Values estimated by a neural network

| crystal | method | interface energy [J/m²] |
|---|---|---|
| VPd$_{2}$ deposited on Si (110) | ML-r2SCAN | -0.83 |
| La deposited on Ga$_{2}$AsSb (110) | ML-r2SCAN | -3.48 |
| Fe deposited on InGaAs$_{2}$ (001) | ML-r2SCAN | 3.20 |
| Rh$_{3}$Se$_{8}$ deposited on Si (110) | ML-r2SCAN | 0.34 |
| Mo$_{3}$Ga deposited on GaN (10$\bar{1}$0) | ML-r2SCAN | 2.11 |
| Ti$_{2}$Pd$_{3}$ deposited on ZnO (10$\bar{1}$0) | ML-r2SCAN | -1.16 |
| LaC2 on InP(001) | ML-r2SCAN | -0.56 |
| La deposited on CdTe (001) | ML-r2SCAN | -3.14 |